Neural-network predictions for known or invented materials (not simulated directly).

CaCo₂P₂ in P4/nmm, no. 129 was studied in ML-r²SCAN, where its interband contribution to ε_2 at 0.75 eV equals 36.5.
MoPt₂Co in P4/mmm, no. 123 was studied in ML-r²SCAN, where its interband contribution to ε_2 at 0.75 eV equals 68.
Sc₃UMo₂ in P4/mmm, no. 123 was studied in ML-r²SCAN, where its interband contribution to ε_2 at 0.75 eV equals 61.
Within ML-r²SCAN, Ga2Ir3B5 in Imm2 is found to have an interband contribution to ε_2 at 0.75 eV of 23.4.
Zr₅Ga₂Ni₂₀B₃ in P6/mmm, no. 191 was studied in ML-r²SCAN, where its interband contribution to ε_2 at 0.75 eV equals 64.
Sc₅ZrCd₄ in P4/mmm, no. 123 was studied in ML-r²SCAN, where its interband contribution to ε_2 at 0.75 eV equals 32.4.
Within ML-r²SCAN, Ca4Mg2Zn3Cu8Ge3 in P6/mmm is found to have an interband contribution to ε_2 at 0.75 eV of 48.8.
NiCoZnAl in F-43m was studied in ML-r²SCAN, where its interband contribution to ε_2 at 0.75 eV equals 24.8.